1. BaZr4SnS8 (Pmmm): ML-r²SCAN interband ε2 (0.5 eV) 16.0
2. Li4InGa3Ge2S3O9 (#2): ML-r²SCAN Poisson ratio 0.281
3. BaCa2LaAu4 (#166): ML-r²SCAN elastic constant (C33) 57 GPa
4. Li4P2S6 (#12): ML-r2SCAN + spin-orbit coupling r2SCAN gap with the coupling 3.05 eV
5. K2Co3Se4 (#69): ML-r2SCAN+U and HSE06 electronic polarisability 33.1 Å³ per formula unit
6. YIrMg4 (#51): ML-r²SCAN reflectance (650 nm) 63.4 %
7. Hf6Mg6TaFe10Mo (#8): ML-r²SCAN resistivity times mean free path 32.1 ×10⁻¹⁶ Ω m²
8. Y2Au6Ga (#225): ML-r²SCAN permittivity at 633 nm (ε2) 14.1
9. Be(NH3)2F2 (#14): ML-r2SCAN + spin-orbit coupling valence spin splitting coefficient α 0.0000 eV Å
10. BaGe2O2N2 (#60): ML-r2SCAN shifted to the HSE06 gap birefringence at 589 nm 0.052
11. Ba2AlGeAs (#59): ML-r2SCAN+rVV10 daylight through a 10 nm film 42.0 %
12. amorphous aluminum boron lutetium oxide (Al0.7B0.21Lu0.09O1.5): ML-r2SCAN+rVV10 (remark: a learned potential made the glass) mean coordination of the cations 4.46